Estimated by a model fitted to DFT

Formula	Method	Remark	Result
tetragonal TbPO4(100) grown on tetragonal Cu2CdSnTe4(101)	surrogate r2SCAN+rVV10	-	work of separation (WoS) 0.41 J/m²
Pmmn Cu3Ge(001) on Pnma HfSi(210)	surrogate r2SCAN+rVV10	-	work of separation (WoS) 2.31 J/m²
cubic NdHg(110) grown on cubic RhSi(110)	surrogate r2SCAN+rVV10	-	work of separation (WoS) 2.52 J/m²
cubic Si(111) grown on rhombohedral Bi2Te2Se(0001)	surrogate r2SCAN+rVV10	-	work of separation (WoS) 0.88 J/m²
tetragonal NbAs(001) grown on orthorhombic Pd7Se4(100)	surrogate r2SCAN+rVV10	-	work of separation (WoS) 3.66 J/m²
hexagonal WN(0001) grown on hexagonal Ru7B3(0001)	surrogate r2SCAN+rVV10	-	work of separation (WoS) 6.84 J/m²
rhombohedral CaCN2(01-12) grown on TiO2(112) [I41/amd]	surrogate r2SCAN+rVV10	-	work of separation (WoS) 0.61 J/m²
cubic NbN(100) grown on orthorhombic TlF3(010)	surrogate r2SCAN+rVV10	this method failed a lab check: work of separation	work of separation (WoS) 4.17 J/m²
P6/mmm CoSn(10-10) on I-4 ZnGa2S4(100)	surrogate r2SCAN+rVV10	this method failed a lab check: work of separation	work of separation (WoS) 1.11 J/m²
tetragonal NbTe4(100) grown on cubic NdSe(100)	surrogate r2SCAN+rVV10	-	work of separation (WoS) 1.06 J/m²
cubic HgF2(110) grown on rhombohedral SmSI(0001)	surrogate r2SCAN+rVV10	-	work of separation (WoS) 0.28 J/m²
orthorhombic TiSi(110) grown on cubic Nb3Al2C(110)	surrogate r2SCAN+rVV10	-	work of separation (WoS) 3.8 J/m²
cubic TbTe(100) grown on rhombohedral RbNdSe2(0001)	surrogate r2SCAN+rVV10	this method failed a lab check: work of separation	work of separation (WoS) 0.26 J/m²
Ca(001) bonded to TiO2-terminated SrTiO3(001) (cubic perovskite structure)	surrogate r2SCAN+rVV10	this method failed a lab check: a work of adhesion's change between two substrates	interfacial cleavage energy 2.65 J/m²
Fm-3m TaC(100) on Fm-3m NaI(100)	surrogate r2SCAN+rVV10	this method failed a lab check: work of separation	work of separation (WoS) 0.45 J/m²
orthorhombic Sr2SnS4(100) grown on rhombohedral RbSmS2(0001)	surrogate r2SCAN+rVV10	-	work of separation (WoS) 0.68 J/m²